Machine-learning estimates, not calculations

Calculations on As migration by the vacancy mechanism in Al2O3 (C2/m) (θ-phase, on O's site, paired with a vacancy of O, charge +1) with estimated HSE yield a migration barrier of 2.88 eV. Calculations on a Be–Ga defect pair (Be_{Si}–Ga_{C}) in 4H-SiC with ML-HSE yield a binding energy (positive if they attract) (Fermi level at the valence band's top) of 2.95 eV. Calculations on vacancy-assisted diffusion of substitutional Na on Cu sites in fcc Cu (Fm-3m, No. 225) with ML-estimated r²SCAN yield a migration barrier of 1.03 eV. Calculations on an Al–Fe defect pair (Al_{Ti}–Fe_{Sr}) in tetragonal SrTiO3 (I4/mcm, No. 140) with ML-HSE yield a binding energy (positive if they attract) (between neutral defects) of 1.27 eV. With estimated HSE, we obtain for a Ba–Lu defect pair (Ba_{Hf}–Lu_{Hf}) in monoclinic ordered Hf0.5Zr0.5O2 (Pc, No. 7) (compositionally ordered alloy) a binding energy (positive if they attract) (between neutral defects) of 0.49 eV. Calculations on a C–F defect pair (C_{N}–F_{N}) in wurtzite GaN with estimated HSE (remark: shallow levels aren't counted) yield a transition level above valence band (+1/-1) of 3.03 eV. With surrogate HSE, we obtain for a Fe–O defect pair (Fe_{Si}–O_{N}) in β-Si3N4 a binding energy (positive if they attract) (between neutral defects) of 4.38 eV. Calculations on B on Zr's site next to W on Zr's site in monoclinic ZrO2 (P21/c) with surrogate HSE (remark: shallow levels aren't counted) yield a transition level above valence band (+1/0) of 3.31 eV.